Surrogate-model predictions for real and hypothetical materials

## B6Ba2CdO12(10-10) slab [R-3, rhombohedral], from the bulk band edges
ML-r2SCAN+U results
E_vac − E_CBM: 1.29 eV

## Mg2NiO3(100) slab [Pmmn, orthorhombic], from the bulk band edges
ML-r2SCAN+U results
E_vac − E_CBM: 0.95 eV